Machine-learning estimates, not calculations

Formula & Space group & System & Theory & Result \\
\hline
rhombohedral LaAlO3 & - & Ga in interstitial configuration [+1] & surrogate r2SCAN & energy barrier for diffusion (excluding formation) 1.26 eV \\
CdTe & F-43m & interstitial tungsten diffusion, zinc-blende, charge 0 & ML-r2SCAN & activation energy for migration 0.97 eV \\